# Learned estimates of DFT results for known or invented materials (not simulated directly)

GaAlTe3 (C2/m), (001) surface, from the bulk band edges by ML-hybrid DFT (HSE06) -> ionization energy 5.37 eV